Surrogate-model predictions for possibly hypothetical materials.

AlZn2Cu9 (P2/c), (32-1) surface by an ML model of the study of adsorption in HSE06+D4 (starting from r2SCAN's structures) => energy of adsorption of sulfur from D4-corrected HSE06 -1.58 eV